Neural-network predictions for real and hypothetical materials (not simulated directly).

We ran ML-r2SCAN meta-GGA on Mo₁₈Fe₃Ta₁₈Er in Immm and found that its incompressibility is 223 GPa.
We ran ML-r2SCAN meta-GGA on monoclinic Ag<sub>2</sub>Ga<sub>3</sub>Sc<sub>3</sub>Zn<sub>4</sub> in P2<sub>1</sub> and found that its incompressibility is 94 GPa.
When orthorhombic Cd<sub>3</sub>F<sub>16</sub>Hg<sub>2</sub>Ra<sub>3</sub> in Cmc2<sub>1</sub> is calculated with ML-r2SCAN and HSE06, the static dielectric constant κ is 11.2.
When the (11-3) surface plane of monoclinic C<sub>12</sub>H<sub>18</sub>N<sub>6</sub>O in C2/c (from the bulk band edges) is calculated with ML-r2SCAN meta-GGA, the ionization energy is 5.63 eV.
We ran ML-r2SCAN+rVV10 on PSCl9 in Ima2 and found that its incompressibility is 9.6 GPa.
When bilayer PtTaTe<sub>4</sub> is calculated with ML-r2SCAN+rVV10 (remark: this method failed a lab check), the work of adhesion (W<sub>ad</sub>) is 0.374 J/m^2.
We ran ML-r2SCAN meta-GGA on a neutral F-site vacancy in rhombohedral AgF<sub>3</sub>Mg in R-3 (in the fluorine-rich limit) and found that its formation energy E<sub>f</sub> is 5.13 eV.
We ran ML-r2SCAN with HSE06 band edges on As on the Al site in cubic Al<sub>3</sub>As<sub>4</sub>Ga in P-43m (remark: further charges may be stable) and found that its ε(+1/0) − E<sub>v</sub> is 1.08 eV.
When P63/mmc Zr(10-11) on C2/m In2Ge2O7(010) is calculated with ML-r2SCAN+rVV10 (remark: this method failed a lab check), the ideal work of separation (W<sub>sep</sub>) is 4.19 J/m^2.
When monoclinic In<sub>15</sub>SiTe<sub>13</sub>Zr<sub>4</sub> in C2/m is calculated with ML-r2SCAN+rVV10, the predicted E<sub>g</sub> is 0.00 eV.
We ran ML-r2SCAN+rVV10 on Hf(10-10)/1L-WSSe (S side down) and found that its work per unit area to rigidly separate the interface is 3.25 J/m^2.
We ran ML-r2SCAN+rVV10 on rhombohedral ClF<sub>5</sub>Mn<sub>3</sub> in R-3m and found that its shear elastic modulus is 20.8 GPa.
We ran ML-r2SCAN meta-GGA on triclinic CoLi<sub>2</sub>O<sub>10</sub>PTe<sub>2</sub> in P-1 and found that its incompressibility is 69 GPa.
When monoclinic AlCdGaGeN<sub>4</sub> in Pc is calculated with ML-r2SCANh, the electronic part of the relative permittivity (ε<sub>el</sub>) is 5.11.
We ran ML-r2SCAN with HSE06 band edges on Ge(111) contacted by Zr<sub>2</sub>Co (remark: this method failed a lab check) and found that its barrier height Φ<sub>Bn</sub> is 0.46 eV.
When InAlP<sub>2</sub>(110) contacted by TiPdGe is calculated with ML-r2SCAN meta-GGA, the interfacial energy is 0.71 J/m^2.
We ran ML-r2SCAN+rVV10 on rhombohedral Ag<sub>3</sub>As<sub>2</sub>FrK<sub>2</sub> in R-3m (temperature: 300 K) and found that its lattice thermal conductivity κ<sub>l</sub> in the absence of isotopic disorder is 0.92 W/(m K).
When BePb on amorphous SiO<sub>2</sub> is calculated with ML-r2SCAN meta-GGA (remark: a learned potential made the glass), the unrelaxed W<sub>ad</sub> is 0.27 J/m^2.
When TiN(100)/1L-ZrSe<sub>2</sub> is calculated with ML-r2SCAN+rVV10, the work per unit area to rigidly separate the interface is 1.00 J/m^2.
We ran ML-r2SCAN meta-GGA on the (111) surface plane of cubic As<sub>3</sub>Ge<sub>4</sub>Ru<sub>3</sub> in Im-3m and found that its E<sub>ads</sub>(H) from r2SCAN is -0.33 eV.
When KNa2Pr3S12 in P21/m is calculated with ML-r2SCAN meta-GGA, the high-frequency dielectric constant ε<sub>∞</sub> (r2SCAN) is 5.16.
We ran ML-r2SCAN with hybrid band edges on amorphous Si0.7P0.3O1.84N0.2 on GaN (remark: a learned potential made the glass; this method failed a lab check) and found that its conduction band discontinuity (Si<sub>0.7</sub>P<sub>0.3</sub>O<sub>1.84</sub>N<sub>0.2</sub> relative to GaN) is 4.05 eV.
We ran ML-r2SCAN meta-GGA on triclinic As<sub>12</sub>Be<sub>2</sub>Ca<sub>6</sub>Ni<sub>9</sub>Zn in P-1 and found that its Drude plasma frequency is 2.73 eV.
We ran ML-RPBE on the (001) surface plane of monoclinic CN<sub>4</sub>SrTi<sub>4</sub> in P2/m and found that its RPBE ΔE<sub>ads</sub>(*N) is 0.95 eV.
When orthorhombic BaKMnO<sub>4</sub> in Pbam is calculated with ML-r2SCAN meta-GGA, the electronic part of the relative permittivity (ε<sub>el</sub>) is 3.52.
We ran ML-r2SCAN meta-GGA on the (110) surface plane of orthorhombic CuF<sub>4</sub>K<sub>2</sub> in Cmce (from the bulk band edges) and found that its ionization energy is 5.14 eV.
We ran ML-r2SCAN meta-GGA on a neutral O-site vacancy in triclinic InO<sub>4</sub>Re in P-1 (in the oxygen-rich limit) and found that its formation energy E<sub>f</sub> is 3.98 eV.
We ran ML-r2SCAN meta-GGA on hexagonal AlC<sub>2</sub>InV<sub>4</sub> in P-6m2 and found that its formation enthalpy is -0.49 eV/atom.
We ran ML-r2SCAN+rVV10 with HSE06 band edges on Cr(110) on Sr-ended SrZrO3(101) (orthorhombic perovskite structure) and found that its barrier height Φ<sub>Bn</sub> is 1.24 eV.
We ran ML-r2SCAN meta-GGA on Sr2Al10Zn14Ag7 in P63/mmc and found that its predicted E<sub>g</sub> is 0.00 eV.
When orthorhombic AlBa<sub>3</sub>N<sub>3</sub> in Pmmm is calculated with ML-r2SCAN meta-GGA, the incompressibility is 57 GPa.
When tetragonal Ga<sub>2</sub>O<sub>5</sub>SeSr<sub>3</sub> in P4/mmm is calculated with ML-r2SCAN meta-GGA, the static dielectric constant κ is 19.2.